Estimated by a model fitted to DFT

surrogate r2SCAN run on SiC (F-43m), Co(C) diffusing via V(C), q = +2, 3C finished: migration energy = 5.15 eV
ML-HSE06 run on monoclinic ZrO2 (P21/c), Ba on Zr's site next to interstitial Mn (remark: shallow levels aren't counted) finished: thermodynamic charge transition level (-1/-2) from the valence band = 3.96 eV
estimated HSE06 run on HfO2 (Pca21), substitutional Ca on the Hf sublattice paired with Sr in place of one Hf atom finished: binding energy for Ca_Hf(-2) + Sr_Hf(0) → Ca_Hf–Sr_Hf(-2) = 0.65 eV